These calculated values have been blurred a little, so none is exact

compound	space group	case	functional	remark	result
zinc-blende gallium antimonide	-	migration of the Mn interstitial, q=+2, unpaired electrons: 5	approximate HSE06	-	migration barrier in all three dimensions 0.49 eV
ZnSe	F-43m	Si migration by the interstitial mechanism, zinc-blende, charge 0	approximate r2SCAN	-	migration barrier in all three dimensions 0.44 eV
wurtzite beryllium oxide	-	O-vacancy-assisted migration of O-site C, q=-2	approximate HSE06	At the highest saddle the closed shell isn't the lowest electronic state	migration energy for two-dimensional diffusion in the (0 0 1) plane 5.02 eV
ordered crystalline IGZO	-	migration of the vanadium interstitial, q=+4, unpaired electrons: 1	approximate r2SCAN	In r2SCAN a form with the displaced host atom further from the guest, or the host further rearranged, lies up to 0.4 eV below the lowest compact form	ΔEm ([0 1 0] direction) 1.46 eV
rutile tin dioxide	-	Sn-vacancy-assisted migration of Sn-site Y, q=-5	approximate HSE06	r2SCAN's barrier changed by -0.40 eV from the smaller supercell to the larger, so it may not be converged in the cell's size; The guest and the vacancy have formal charges of one sign, so they may repel, and be kept together only by the definition	migration barrier in all three dimensions 2.53 eV
zircon-type hafnium silicate	-	migration of the Ti interstitial, q=+2, unpaired electrons: 2	approximate HSE06	-	ΔEm ([0 0 1] direction) 0.32 eV
θ-alumina	-	migration of the Pt interstitial, q=0	approximate r2SCAN	-	ΔEm ([0 1 0] direction) 1.42 eV
rock-salt magnesium oxide	-	migration of the Zn interstitial, q=+2	approximate HSE06	-	migration barrier in all three dimensions 1.14 eV
ZnTe	F-43m	vanadium migration by the interstitial mechanism, zinc-blende, charge +2, unpaired electrons: 3	approximate r2SCAN	The search reached its limit of time before it had tried every likely hop, so a lower path is likelier than usual	migration barrier in all three dimensions 0.95 eV
In2O3	Ia-3	Hf migration by the interstitial mechanism, bixbyite, charge +4	approximate HSE06	In r2SCAN a form with the displaced host atom further from the guest, or the host further rearranged, lies up to 0.9 eV below the lowest compact form	migration barrier in all three dimensions 1.44 eV
monoclinic hafnium oxide	-	migration of the Ti interstitial, q=+4	approximate HSE06	-	ΔEm ([1 0 1] direction) 2.05 eV
fluorite-type calcium fluoride	-	migration of the O interstitial, q=0	approximate r2SCAN	-	migration barrier in all three dimensions 0.37 eV